{"formula": "monoclinic RbCaCuBr4", "sg": "P2_1/m, No. 11", "xc": "ML-r2SCAN+rVV10", "m_h* [m_0]": 3.4}